Predictions of a model fitted to DFT for possibly hypothetical materials

ML-DFT-r2SCAN run on tetragonal ScSiTaN4 (P41) finished: modulus of rigidity = 142 GPa
ML-r²SCAN+U run on orthorhombic Mg3Cu4O7 (Immm) finished: modulus of rigidity = 79 GPa